Surrogate-model predictions for materials that may not exist:

With ML-DFT-r2SCAN, we obtain for ZnGaNi21Ge3Sb3 (space group Fm-3m) an electronic density of states at the Fermi level N(E_F) of 0.430 per eV per atom.
With ML-DFT-r2SCAN, we obtain for ordered Hf2CrIn0.5Al0.5 (space group P-4m2) an electronic density of states at the Fermi level N(E_F) of 0.568 per eV per atom.